Learned estimates of DFT results for possibly hypothetical materials (not simulated directly).

- CsPbP (No. 186): ML-r2SCAN shifted to the HSE06 gap refractive index at long wavelengths 3.07
- C15H9BrVO3 (No. 12): ML-r2SCAN+rVV10 shifted to the HSE06 gap refractive index at long wavelengths 1.87
- C6H5Cl3Te (No. 2): ML-r2SCAN+rVV10 shifted to the HSE06 gap refractive index at long wavelengths 2.04
- Cs3Fr(NO3)4 (R32): ML-r2SCAN shifted to the HSE06 gap refractive index at long wavelengths 1.581
- AgSeO3 (No. 2): ML-r2SCAN+rVV10 shifted to the HSE06 gap refractive index at long wavelengths 2.43
- C12H14Br2N2PdS (No. 2): ML-r2SCAN+rVV10 shifted to the HSE06 gap refractive index at long wavelengths 1.91
- C13H18Cl2O6 (P21/c): ML-r2SCAN+rVV10 shifted to the HSE06 gap refractive index at long wavelengths 1.63
- KNaSnS2 (No. 12): ML-r2SCAN+rVV10 shifted to the HSE06 gap refractive index at long wavelengths 2.21
- C11H12ClN3O (No. 2): ML-r2SCAN+rVV10 shifted to the HSE06 gap refractive index at long wavelengths 1.79
- Cs2InCrCl6 (No. 225): ML-r2SCAN+U+rVV10 shifted to the HSE06 gap refractive index at long wavelengths 2.09
- Cs2RbInAs2 (No. 72): ML-r2SCAN+rVV10 shifted to the HSE06 gap refractive index at long wavelengths 2.64
- RbAgHfS3 (No. 11): ML-r2SCAN shifted to the HSE06 gap refractive index at long wavelengths 2.42
- Rb3IrO5 (No. 63): ML-r2SCAN shifted to the HSE06 gap refractive index at long wavelengths 2.02
- sodium germanate (No. 193): ML-r2SCAN shifted to the HSE06 gap refractive index at long wavelengths 1.69
- NaY2S2N9 (No. 17): ML-r2SCAN shifted to the HSE06 gap refractive index at long wavelengths 2.05
- C8H15N3O (No. 2): ML-r2SCAN+rVV10 shifted to the HSE06 gap refractive index at long wavelengths 1.65
- Na3B2As6H15O27 (No. 2): ML-r2SCAN shifted to the HSE06 gap refractive index at long wavelengths 1.589
- Be3SrMo2O9 (No. 164): ML-r2SCAN+U shifted to the HSE06 gap refractive index at long wavelengths 2.38
- AuGe16F31 (No. 1): ML-r2SCAN shifted to the HSE06 gap refractive index at long wavelengths 1.75
- Sr2Fe(VO4)3 (No. 15): ML-r2SCAN+U shifted to the HSE06 gap refractive index at long wavelengths 2.22
- Ta3SBr6F (No. 156): ML-r2SCAN+rVV10 shifted to the HSE06 gap refractive index at long wavelengths 2.53
- MgGaAt5 (No. 2): ML-r2SCAN+rVV10 shifted to the HSE06 gap refractive index at long wavelengths 2.38
- Fr2NaFeF6 (Fm-3m): ML-r2SCAN+U shifted to the HSE06 gap refractive index at long wavelengths 1.569
- ZrBr5 (No. 8): ML-r2SCAN shifted to the HSE06 gap+SOC refractive index at long wavelengths 2.03
- CsPCl (No. 166): ML-r2SCAN+rVV10 shifted to the HSE06 gap refractive index at long wavelengths 2.00
- ZnPuF6 (No. 2): ML-r2SCAN shifted to the HSE06 gap refractive index at long wavelengths 1.531
- BiAlO3 (No. 146): ML-r2SCAN shifted to the HSE06 gap refractive index at long wavelengths 2.21
- AuYO5 (No. 167): ML-r2SCAN shifted to the HSE06 gap refractive index at long wavelengths 2.18
- Cs3Rb3Ag6Sb4 (P-1): ML-r2SCAN+rVV10 shifted to the HSE06 gap refractive index at long wavelengths 2.73
- Sr3FeNb2O9 (No. 5): ML-r2SCAN+U shifted to the HSE06 gap refractive index at long wavelengths 2.19
- CaH4V2O8 (No. 2): ML-r2SCAN shifted to the HSE06 gap refractive index at long wavelengths 1.86
- Cs3LiMo2S8 (No. 164): ML-r2SCAN+rVV10 shifted to the HSE06 gap refractive index at long wavelengths 2.32